Machine-learning estimates, not calculations

## Sn-terminated 211 MAX-structured Zr₂SnC (0001) covered by Mg (0001)
ML-predicted r2SCAN+rVV10 results
remark: this method has passed no lab check, and failed one on pairs that react
separation work: 1.77 J/m2

## Fm-3m Au(111) on I-42d AgAlTe2(101)
ML-predicted r2SCAN+rVV10 results
remark: this method failed a lab check: work of separation
ideal work of separation (W_sep): 1.02 J/m2

## C (110) (diamond type) covered by Ti (0001)
ML-predicted r2SCAN+rVV10 results
remark: this method failed its lab check
separation work: 6.44 J/m2

## inverse perovskite Ti₃InN (100)/monoclinic CuAl (001)
ML-predicted r2SCAN+rVV10 results
ideal work of separation (W_sep): 2.94 J/m2

## orthorhombic YGe₃ (010)/B2 PrHg (111)
ML-predicted r2SCAN+rVV10 results
ideal work of separation (W_sep): 2.39 J/m2

## P63/mmc Ti2AlN(0001) on I4/mmm Ba2ZrO4(110)
ML-predicted r2SCAN+rVV10 results
remark: this method failed a lab check: work of separation
ideal work of separation (W_sep): 1.86 J/m2

## Pnma ZrGe(010) on I4/m Ti5Se4(110)
ML-predicted r2SCAN+rVV10 results
ideal work of separation (W_sep): 1.51 J/m2

## cubic MgSe (100)/zircon-type TaBO₄ (110)
ML-predicted r2SCAN+rVV10 results
ideal work of separation (W_sep): 0.48 J/m2